Machine-learning estimates, not calculations

| Formula | Functional | Remark | Work of separation [J/m²] |
|---|---|---|---|
| Cmc21 Si2N2O(010) on Cmcm Ca3VN3(010) | estimated r2SCAN+rVV10 | - | 2.61 |
| CoGa (110) (Pm$\bar{3}$m) on SrBi$_{2}$O$_{4}$ (100) (C2/m) | estimated r2SCAN+rVV10 | this method failed a lab check: work of separation | 0.43 |
| lithium sulfide (110) (Fm$\bar{3}$m) on lanthanum scandate (100) (Pnma) | estimated r2SCAN+rVV10 | - | 1.27 |
| HfRu (100) (Pm$\bar{3}$m) on lanthanum bismuthide (100) (Fm$\bar{3}$m) | estimated r2SCAN+rVV10 | - | 3.03 |
| tantalum (110) (Im$\bar{3}$m) on strontium titanate (100) (Pm$\bar{3}$m) | estimated r2SCAN+rVV10 | this method failed a lab check: work of separation | 2.93 |
| vanadium (100) (Im$\bar{3}$m) on Nb$_{4}$N$_{5}$ (001) (I4/m) | estimated r2SCAN+rVV10 | - | 5.1 |
| Ti$_{3}$O (10$\bar{1}$0) (P$\bar{3}$1c) on Ta$_{2}$GaC (0001) (P6$_{3}$/mmc) | estimated r2SCAN+rVV10 | - | 4.18 |
| Pd$_{2}$Ge (10$\bar{1}$0) (P$\bar{6}$2m) on ruthenium diboride (100) (Pmmn) | estimated r2SCAN+rVV10 | - | 3.21 |
| Hf$_{2}$Ge (112) (I4/mcm) on ZrRu (110) (Pm$\bar{3}$m) | estimated r2SCAN+rVV10 | - | 3.49 |
| scandium digermanide (021) (Cmcm) on strontium zirconate (110) (Pm$\bar{3}$m) | estimated r2SCAN+rVV10 | this method failed a lab check: work of separation | 1.36 |
| Fm-3m Th(111) on Pm-3m TiTc(110) | estimated r2SCAN+rVV10 | - | 3.55 |
| Ba$_{3}$SnO (111) (Pm$\bar{3}$m) on praseodymium (0001) (P6$_{3}$/mmc) | estimated r2SCAN+rVV10 | - | 1.54 |
| molybdenum digermanide (001) (Pnma) on yttrium platinum antimonide (110) (F$\bar{4}$3m) | estimated r2SCAN+rVV10 | this method failed a lab check: work of separation | 2.35 |
| BaNbO$_{3}$ (100) (Pm$\bar{3}$m) on niobium monoxide (110) (Pm$\bar{3}$m) | estimated r2SCAN+rVV10 | - | 1.82 |
| Pd$_{3}$Te$_{2}$ (021) (Cmcm) on bismuth telluride (0001) (R$\bar{3}$m) | estimated r2SCAN+rVV10 | this method failed a lab check: work of separation | 0.66 |
| LuMg (111) (Pm$\bar{3}$m) on aluminum antimonide (100) (F$\bar{4}$3m) | estimated r2SCAN+rVV10 | this method failed a lab check: work of separation | 2.65 |
| cerium (111) deposited on barium oxide (110) (rock salt type) | estimated r2SCAN+rVV10 | this method failed a lab check: a work of adhesion's change between two substrates | 1.67 |
| nickel (001) deposited on hafnium monosilicide (210) (FeB type) | estimated r2SCAN+rVV10 | this method has passed no lab check, and failed one on pairs that react | 4.18 |
| Cr$_{5}$B$_{3}$ (112) (I4/mcm) on pentatitanium trisilicide (0001) (P6$_{3}$/mcm) | estimated r2SCAN+rVV10 | - | 4.5 |
| bismuth diselenide (100) (C2/m) on LiAlSi (110) (F$\bar{4}$3m) | estimated r2SCAN+rVV10 | - | 1.44 |
| C2/m CuAl(001) on Fm-3m AgCl(100) | estimated r2SCAN+rVV10 | this method failed a lab check: work of separation | 1.54 |
| sodium (100) (Im$\bar{3}$m) on V$_{3}$B$_{2}$ (201) (P4/mbm) | estimated r2SCAN+rVV10 | - | 1.24 |
| CaGa$_{4}$O$_{7}$ (100) (C2/c) on lead telluride (100) (Fm$\bar{3}$m) | estimated r2SCAN+rVV10 | - | 1.01 |
| tantalum (110) deposited on calcium molybdate (001) (scheelite type) | estimated r2SCAN+rVV10 | this method failed a lab check: a work of adhesion's change between two substrates | 2.26 |
| sodium (110) deposited on dititanium nitride (110) (anti-rutile type) | estimated r2SCAN+rVV10 | this method has passed no lab check, and failed one on pairs that react | 1.16 |
| Pm-3m AuZn(111) on Fm-3m Au(100) | estimated r2SCAN+rVV10 | - | 2.4 |
| Pm-3m YPd3(100) on P63/mmc Al5C3N(0001) | estimated r2SCAN+rVV10 | this method failed a lab check: work of separation | 2.31 |
| Fm-3m ScSb(100) on Pm-3m ErMg(100) | estimated r2SCAN+rVV10 | - | 1.86 |
| Fd-3m LuIr2(110) on I-42d CuInSe2(101) | estimated r2SCAN+rVV10 | this method failed a lab check: work of separation | 2.12 |
| ruthenium aluminide (110) deposited on tantalum carbide (110) (rock salt type) | estimated r2SCAN+rVV10 | this method has passed no lab check, and failed one on pairs that react | 4.53 |
| zirconium monosulfide (001) (P4/nmm) on CaTi$_{2}$O$_{4}$ (001) (Cmcm) | estimated r2SCAN+rVV10 | - | 1.03 |
| tin dioxide (110) (P4$_{2}$/mnm) on potassium peroxide (010) (Cmce) | estimated r2SCAN+rVV10 | - | 0.84 |